Machine-learning estimates, not calculations

formula  symmetry  system  functional  result
alpha-Al2O3  R-3c  1NN complex of a single Sn atom replacing Al with Be substituting for Al  surrogate HSE06  pair binding energy (Be_Al(+1) + Sn_Al(+1) → Be_Al–Sn_Al(+2)) -0.06 eV
HfO2  Pca21  interstitial H next to interstitial vanadium (V, which isn't a vacancy)  surrogate DFT-HSE06  binding energy (positive if they attract) (H_i(+1) + vanadium_i(+2) → H_i–vanadium_i(+3)) -0.28 eV